Compound  Symmetry  System  Method  Tunnelling contribution as a percentage of thermal conductivity
Cu3InTiSe4  P21/m, No. 11  calculated at 300 K  ML-r2SCAN  30.6
SnGeSe2  P-4m2, No. 115  calculated at 300 K  ML-r2SCAN  3.9
Sr2CaGa2As4  C2/m  at 300 K  ML-r²SCAN+rVV10  6.9
Sc2In3GaF12  C2/m, No. 12  calculated at 300 K  ML-r2SCAN  45.9
GeSiSbP  P3m1, No. 156  calculated at 300 K  ML-r²SCAN+rVV10  0.0
CuCo4AlS8  Cc, No. 9  calculated at 300 K  ML-r2SCAN  1.2
Zn2OsO4  Imma, No. 74  calculated at 300 K  ML-r2SCAN  3.1
CdMnV2O7  P1, No. 1  calculated at 300 K  ML-r²SCAN+U  22.2
Ag2CdSiSe2S2  C2, No. 5  calculated at 300 K  ML-r2SCAN  27.3
TiS4  C2/c, No. 15  calculated at 300 K  ML-r²SCAN+rVV10  2.7
Ag2InBS4  I-4, No. 82  calculated at 300 K  ML-r2SCAN  20.4
K4Nd4Si5S20  P21/c  at 300 K  ML-r²SCAN+rVV10  32.1
Al2SSi  P-4m2, No. 115  calculated at 300 K  ML-r²SCAN+rVV10  0.5
In2AlRuO6  R3  at 300 K  ML-r²SCAN+U  2.9
ScBe2Cu4Ge2AuS10  P-1  at 300 K  ML-r2SCAN  19.2
RbTl2FeV2Se8  P-3  at 300 K  ML-r²SCAN+U  31.4
Te2OS  R3m, No. 160  calculated at 300 K  ML-r²SCAN+rVV10  12.9
Ba3Mg2CoSiN7  P21, No. 4  calculated at 300 K  ML-r2SCAN  9.6
CdCa3O4  P3m1, No. 156  calculated at 300 K  ML-r2SCAN  2.7
Cs2BaPa2O7  I4/mmm, No. 139  calculated at 300 K  ML-r2SCAN  9.6
Tb3ONS2  C2/m, No. 12  calculated at 300 K  ML-r2SCAN  2.1
RaSr3Ga2Te4Se5  C2/m, No. 12  calculated at 300 K  ML-r²SCAN+rVV10  17.8
Bi17W3O33  P1, No. 1  calculated at 300 K  ML-r²SCAN+U  41.7
Sr2ScTaO6  P21/m, No. 11  calculated at 300 K  ML-r2SCAN  19.6